* Pt₂TlSe₃ (P-3m1, No. 164), point defect Si_Se: ML-r2SCAN with HSE06 band edges (remark: further charges may be stable) acceptor level (-/0) above Ev 0.64 eV
* LaOs2 on O-terminated diamond(001): ML-r²SCAN γ_int -4.26 J m-2
* MgRh₂O₄(111) [Fd-3m] covered by BaSiN₂(010) [Cmce]: ML-r2SCAN+rVV10 with HSE06 band edges valence band offset Ev(BaSiN₂) − Ev(MgRh₂O₄) 0.90 eV
* OsO₂/Si(001) interface: ML-r²SCAN γ_int -3.89 J m-2
* melt-quenched amorphous Ge₅₆As₁₈S₂₆: ML-r2SCAN+rVV10 (remark: a learned potential made the glass) E 52.5 GPa
* Ac(100) [Fm-3m]/LaZn₅(0001) [P6/mmm] interface: ML-r2SCAN+rVV10 (remark: this method failed a lab check) W_sep 2.31 J m-2
* PtKO₃ (P6₃/mmc, No. 194), neutral point defect v_O, O-rich: ML-r²SCAN defect formation energy 0.95 eV
* (130) Sn₂GeRuS₄ surface (Cmc2₁, No. 36): ML-RPBE RPBE ΔE_ads(*C) 3.46 eV
* C5Ru4I (R-3m): ML-r2SCAN+rVV10 shear modulus μ 62 GPa
* melt-quenched amorphous La₀.₅₄Si₀.₄₆O₀.₉₂N₀.₅₄: ML-r²SCAN (remark: a learned potential made the glass) formation energy per atom (ΔEf) -2.63 eV per atom
* BaMg₂P₂(10-11) [P-3m1] with a ZrB₁₂(110) [Fm-3m] overlayer: ML-r2SCAN+rVV10 with HSE06 band edges (remark: this method failed a lab check) Schottky barrier to the conduction band 0.28 eV
* Cu₈Bi₄O₄S₇ (I-4m2, No. 119): ML-r2SCAN+rVV10 shear modulus μ 31.0 GPa